Machine-learning estimates, not calculations

When the (Sn_Al + Cl_O) complex in corundum (aluminum oxide) is calculated with ML-estimated DFT-HSE06 (remark: shallow levels aren't counted), the transition level above valence band (0/-2) is 7.75 eV.
We ran surrogate DFT-HSE06 on the (W_Ga + F_N) complex in wurtzite gallium nitride [P63mc, #186] (remark: shallow levels aren't counted) and found that its transition level above valence band (+2/+1) is 1.97 eV.
When the (Cu_Si + Ag_Si) complex in alpha-quartz silica is calculated with estimated DFT-HSE06 (remark: shallow levels aren't counted), the transition level above valence band (0/-1) is 1.73 eV.
We ran ML-estimated DFT-HSE06 on the (Ge_Al + As_N) complex in wurtzite aluminum nitride (remark: shallow levels aren't counted) and found that its transition level above valence band (+1/-1) is 4.53 eV.
When the (Zn_Ga + B_Ga) complex in IGZO [P2/m, #10] (atomically ordered alloy) is calculated with ML-predicted DFT-HSE06 (remark: shallow levels aren't counted), the transition level above valence band (+1/0) is 0.3 eV.
When the (Br_N + Ag_Si) complex in β-silicon nitride [P63/m, #176] is calculated with estimated DFT-HSE06 (remark: shallow levels aren't counted), the transition level above valence band (-1/-2) is 4.21 eV.
When the (Ni_i + Hf_i) complex in hafnia [Pca21, #29] is calculated with surrogate DFT-HSE06 (remark: shallow levels aren't counted), the transition level above valence band (+5/+4) is 2.18 eV.
When Hf on W's site next to In on W's site in 2H-WS2 [P63/mmc] is calculated with ML-predicted DFT-HSE06 (remark: shallow levels aren't counted), the transition level above valence band (-2/-3) is 1.08 eV.
We ran ML-DFT-HSE06 on the (V_O + Mo_In) complex in bixbyite indium(III) oxide (remark: shallow levels aren't counted) and found that its transition level above valence band (+3/+2) is 2.01 eV.
When B on Zr's site next to Mo on Zr's site in monoclinic ZrO2 [P21/c] is calculated with ML-estimated DFT-HSE06 (remark: shallow levels aren't counted), the transition level above valence band (-2/-3) is 5.06 eV.
We ran surrogate DFT-HSE06 on interstitial Cl next to interstitial Fe in Si2N2O [Cmc21] (remark: shallow levels aren't counted) and found that its transition level above valence band (+2/+1) is 0.88 eV.
We ran ML-DFT-HSE06 on C on Si's site next to interstitial Ni in 4H-SiC [P63mc] (remark: shallow levels aren't counted) and found that its transition level above valence band (+1/0) is 1.22 eV.
We ran surrogate DFT-HSE06 on Ca on Ge's site next to In on Ge's site in rutile GeO2 [P42/mnm] (remark: shallow levels aren't counted) and found that its transition level above valence band (-2/-3) is 1.9 eV.
When the (Ti_Hf + Ta_Zr) complex in HZO [Pc, #7] (atomically ordered alloy) is calculated with ML-DFT-HSE06 (remark: shallow levels aren't counted), the transition level above valence band (-2/-3) is 5.38 eV.
We ran ML-predicted DFT-HSE06 on the (Si_i + Pd_Si) complex in silicon-I (remark: shallow levels aren't counted) and found that its transition level above valence band (+1/0) is 0.49 eV.
When the (Ge_Y + Cl_O) complex in cubic yttria [Ia-3, #206] is calculated with ML-DFT-HSE06 (remark: shallow levels aren't counted), the transition level above valence band (+4/+2) is 0.13 eV.
When Re on Ti's site next to Ta on Ti's site in rutile TiO2 [P42/mnm] is calculated with estimated DFT-HSE06 (remark: shallow levels aren't counted), the transition level above valence band (+2/+1) is 2.87 eV.
We ran ML-DFT-HSE06 on the (Ta_Mo + Hf_Mo) complex in molybdenite (molybdenum disulphide) [P63/mmc, #194] (remark: shallow levels aren't counted) and found that its transition level above valence band (-2/-3) is 1.07 eV.
When the (Sc_C + As_C) complex in diamond (carbon) is calculated with surrogate DFT-HSE06 (remark: shallow levels aren't counted), the transition level above valence band (+1/0) is 1.69 eV.
When Cd on Ga's site next to Sr on Ga's site in beta-Ga2O3 [C2/m] is calculated with ML-estimated DFT-HSE06 (remark: shallow levels aren't counted), the transition level above valence band (0/-1) is 1.06 eV.
We ran ML-predicted DFT-HSE06 on the (Zr_Sc + Te_O) complex in bixbyite scandia (remark: shallow levels aren't counted) and found that its transition level above valence band (+3/+1) is 1.64 eV.
When interstitial Cr next to interstitial Cu in zinc-blende AlAs [F-43m] is calculated with surrogate DFT-HSE06 (remark: shallow levels aren't counted), the transition level above valence band (0/-1) is 1.9 eV.
We ran estimated DFT-HSE06 on Na on Si's site next to Ti on Si's site in HfSiO4 [I41/amd] (remark: shallow levels aren't counted) and found that its transition level above valence band (+1/0) is 1.2 eV.
We ran ML-DFT-HSE06 on the (V_As + Se_As) complex in zincblende gallium arsenide (remark: shallow levels aren't counted) and found that its transition level above valence band (+2/0) is 0.48 eV.
We ran ML-predicted DFT-HSE06 on the (Ga_Mg + C_Mg) complex in periclase (magnesium oxide) (remark: shallow levels aren't counted) and found that its transition level above valence band (+3/+1) is 3.73 eV.
We ran ML-DFT-HSE06 on the (Fe_i + Te_Ge) complex in diamond-cubic germanium [Fd-3m, #227] (remark: shallow levels aren't counted) and found that its transition level above valence band (+2/+1) is 0.64 eV.